Machine-learning estimates for possibly hypothetical materials (not first-principles results)

ML-r2SCAN+rVV10 with HSE06 band edges run on orthorhombic ZrPtGe (100)/tetragonal HgCdTe₂ (100) [zincblende (110)] (remark: this method failed a lab check) finished: Schottky barrier Φ_n = -0.38 eV
ML-r²SCAN run on Y₂TiMoO₈ (space group I4̄) finished: estimated bandgap = 2.92 eV
ML-HSE06 run on amorphous Sb37Se63 (remark: a learned potential made the glass) finished: estimated bandgap energy with band tails omitted = 1.64 eV
ML-r2SCAN+rVV10 with HSE06 band edges run on copper (110)/ML zirconium disulfide junction (remark: this method failed a lab check) finished: Schottky barrier Φ_n = 0.35 eV